# Predictions of a model fitted to DFT for real and hypothetical materials

ML-r2SCAN+rVV10 run on Tl₂MnCl₄(102) [Pnma] finished: surface energy per unit area = 0.24 J/m2